Surrogate-model predictions

HfO2 (space group Pca21), interstitial Co beside B on the Hf site by ML-predicted HSE06 -> pair binding energy for a Fermi level at the conduction band's bottom 0.97 eV
hexagonal La2O3, iodine replacing an oxygen atom next to a beryllium atom at an interstitial site by ML-estimated HSE06 -> binding energy of the complex formed via I_O(+1) + Be_i(+2) → I_O–Be_i(+3) 0.03 eV
beta-Ga2O3 (space group C2/m), interstitial Cu with the Li-on-Ga substitution as its nearest neighbour by estimated HSE06 -> equilibrium binding energy at the host's own trapped hole's level 0.57 eV
rutile SnO2 (space group P42/mnm), Ti in place of one Sn atom paired with Y substituting for Sn by estimated HSE06 -> association energy for Ti_Sn(+1) + Y_Sn(+1) → Ti_Sn–Y_Sn(+2) 0.53 eV
wurtzite ZnO, Li_Zn substitution paired with a beryllium interstitial by ML-HSE06 -> equilibrium binding energy at the valence band's top 1.73 eV
germanium, Bi on Ge's site next to interstitial Li by ML-estimated HSE06 -> binding energy (positive if they attract) (Fermi level at the valence band's top) -0.28 eV
4H-SiC, nearest-neighbor pair of interstitial Cl and substitutional Al on the Si sublattice by estimated HSE06 -> binding energy of the 0 complex 0.98 eV
sinoite (Si2N2O), Be on Si's site next to Se on O's site by surrogate HSE06 -> binding energy in the neutral charge state 3.18 eV
β-Si3N4, substitutional Be on the Si site and Fe at a site normally held by Si on neighbouring sites by ML-predicted HSE06 -> binding energy of the pair in charge state 0 0.92 eV
bixbyite In2O3, one Zn atom in place of a host In atom in the first coordination shell of Co at an interstitial site by surrogate HSE06 -> defect-pair binding energy for Zn_In(-1) + Co_i(+2) → Zn_In–Co_i(+1) 1.39 eV
cuprite Cu2O, lutetium replacing a copper atom next to a sulfur atom occupying an oxygen site by estimated HSE06 -> association energy for Lu_Cu(+2) + S_O(0) → Lu_Cu–S_O(+2) -0.02 eV
α-Al2O3, nearest-neighbour configuration of the Si-on-Al substitution and a single Si atom replacing O by ML-estimated HSE06 -> binding energy of the +3 complex 0.31 eV
romarchite (SnO), P_O-N_i pair by ML-HSE06 -> neutral-state association energy 1.4 eV
zinc-blende SiGe, phosphorus substituting for silicon beside boron in place of one silicon atom, an ordered alloy by ML-HSE06 -> energy released by the reaction B_Si(-1) + P_Si(+1) → B_Si–P_Si(0) 0.28 eV
ceria (CeO2), Cu occupying one Ce site immediately neighbouring W substituting for Ce by estimated HSE06 -> binding energy (positive if they attract) (Cu_Ce(-2) + W_Ce(+2) → Cu_Ce–W_Ce(0)) 1.1 eV
alpha-quartz SiO2 (space group P3221), K interstitial in the first coordination shell of Cu at a site normally held by Si by ML-predicted HSE06 -> binding energy (positive if they attract) (Cu_Si(-2) + K_i(+1) → Cu_Si–K_i(-1)) 3 eV
silicon, Sc_Si-Cu_i pair by ML-predicted HSE06 -> charge-conserving binding energy for Sc_Si(-1) + Cu_i(+1) → Sc_Si–Cu_i(0) 0.8 eV
Hf0.5Zr0.5O2 in hafnia's polar orthorhombic form, with Hf and Zr in alternate (001) planes, nearest-neighbor pair of As in place of one O atom and Al on the Zr site by ML-predicted HSE06 -> complex binding energy for total charge +2 2.36 eV
m-ZrO2, first-neighbour pair formed by the Cr interstitial and Cl occupying one O site by ML-HSE06 -> binding energy (positive if they attract) (Cl_O(-1) + Cr_i(-1) → Cl_O–Cr_i(-2)) 0.61 eV
hexagonal GaN, nearest-neighbor pair of substitutional Na on the Ga sublattice and B at a Ga site by surrogate HSE06 -> fixed-charge binding energy for B_Ga(0) + Na_Ga(+1) → B_Ga–Na_Ga(+1) 1.02 eV
CuAu-type InGaAs2, As vacancy paired with an extra, interstitial Cl atom, an ordered alloy by ML-predicted HSE06 -> binding energy (positive if they attract) (between neutral defects) 1.69 eV
diamond, P_C-Re_C complex by ML-predicted HSE06 -> binding energy (positive if they attract) (P_C(+1) + Re_C(+3) → P_C–Re_C(+4)) -3.34 eV
InGaZnO4 (space group P2/m), nearest-neighbor pair of a F_i interstitial and Mn substituting for Zn, an ordered alloy by ML-predicted HSE06 -> equilibrium binding energy at the valence band's top 0.1 eV
zinc-blende GaAs (space group F-43m), single As atom replacing Ga immediately neighbouring one Lu atom in place of a host Ga atom by surrogate HSE06 -> binding energy (positive if they attract) (As_Ga(0) + Lu_Ga(0) → As_Ga–Lu_Ga(0)) 0.18 eV